Surrogate-model predictions

{"formula": "I-4 Zr3Te(110) on Pm-3m LiTl(110)", "xc": "ML-estimated r2SCAN+rVV10", "interfacial work of separation [J/m²]": 2.28}
{"formula": "Ta (110) grown on Cu3NbSe4 (110)", "xc": "ML-estimated r2SCAN+rVV10", "remark": "this method failed a lab check: work of separation", "interfacial work of separation [J/m²]": 1.92}
{"formula": "TaS3 (10-1) grown on ZrB2 (11-20)", "xc": "ML-estimated r2SCAN+rVV10", "interfacial work of separation [J/m²]": 1.24}
{"formula": "Cu2ZnSnS4 (100) grown on Ar (100)", "xc": "ML-estimated r2SCAN+rVV10", "interfacial work of separation [J/m²]": 0.15}
{"formula": "AlAs (110) grown on Ba5Ta4O15 (0001)", "xc": "ML-estimated r2SCAN+rVV10", "interfacial work of separation [J/m²]": 0.34}
{"formula": "BaNbO3 (111) grown on MoB2 (10-14)", "xc": "ML-estimated r2SCAN+rVV10", "interfacial work of separation [J/m²]": 2.36}
{"formula": "Ta2C (0001) grown on Pd2Si (0001)", "xc": "ML-estimated r2SCAN+rVV10", "interfacial work of separation [J/m²]": 4.62}
{"formula": "Fe(110) on PbF2(111) (fluorite structure)", "xc": "ML-estimated r2SCAN+rVV10", "remark": "this method failed a lab check: a work of adhesion's change between two substrates", "interfacial work of separation [J/m²]": 1.17}
{"formula": "Cu3NbS4 (110) grown on LaTaO4 (100)", "xc": "ML-estimated r2SCAN+rVV10", "interfacial work of separation [J/m²]": 0.8}
{"formula": "P-421c Pd4S(110) on P6/mmm ZrB2(11-20)", "xc": "ML-estimated r2SCAN+rVV10", "interfacial work of separation [J/m²]": 4.46}
{"formula": "Co2Si (100) grown on NaAlF4 (010)", "xc": "ML-estimated r2SCAN+rVV10", "remark": "this method failed a lab check: work of separation", "interfacial work of separation [J/m²]": 0.56}
{"formula": "P42/nmc HfO2(001) on Fm-3m GeTe(110)", "xc": "ML-estimated r2SCAN+rVV10", "interfacial work of separation [J/m²]": 0.36}
{"formula": "Pt (111) grown on HoHg (100)", "xc": "ML-estimated r2SCAN+rVV10", "interfacial work of separation [J/m²]": 4.98}
{"formula": "Ta5N6 (0001) grown on PrHg (100)", "xc": "ML-estimated r2SCAN+rVV10", "interfacial work of separation [J/m²]": 2.97}
{"formula": "interface between Ca (111) and MoC (10−11)", "xc": "ML-estimated r2SCAN+rVV10", "remark": "this method has passed no lab check, and failed one on pairs that react", "interfacial work of separation [J/m²]": 2.35}
{"formula": "SrCuAs (11-20) grown on LaOF (101)", "xc": "ML-estimated r2SCAN+rVV10", "interfacial work of separation [J/m²]": 0.88}
{"formula": "tetragonal YSi2 (103) grown on Pt (110)", "xc": "ML-estimated r2SCAN+rVV10", "interfacial work of separation [J/m²]": 4.53}
{"formula": "F-43m GaN(110) on F-43m AlSb(110)", "xc": "ML-estimated r2SCAN+rVV10", "interfacial work of separation [J/m²]": 1.54}
{"formula": "SrAg5 (0001) grown on LaBO3 (011)", "xc": "ML-estimated r2SCAN+rVV10", "remark": "this method failed a lab check: work of separation", "interfacial work of separation [J/m²]": 1.14}
{"formula": "P21/c MoO2(10-1) on R-3 ZnGeO3(0001)", "xc": "ML-estimated r2SCAN+rVV10", "remark": "this method failed a lab check: work of separation", "interfacial work of separation [J/m²]": 0.61}
{"formula": "interface between Fe (110) and GaPO4 (01−12)", "xc": "ML-estimated r2SCAN+rVV10", "remark": "this method failed a lab check: a work of adhesion's change between two substrates", "interfacial work of separation [J/m²]": 1.73}
{"formula": "SrPd5 (0001) grown on YFeO3 (110)", "xc": "ML-estimated r2SCAN+rVV10", "remark": "this method failed a lab check: work of separation", "interfacial work of separation [J/m²]": 1.79}
{"formula": "Mg (0001) grown on BaSiN2 (010)", "xc": "ML-estimated r2SCAN+rVV10", "remark": "this method failed a lab check: work of separation", "interfacial work of separation [J/m²]": 0.32}
{"formula": "I4/mcm Ir3Si(110) on I41/amd ScVO4(110)", "xc": "ML-estimated r2SCAN+rVV10", "remark": "this method failed a lab check: work of separation", "interfacial work of separation [J/m²]": 1.62}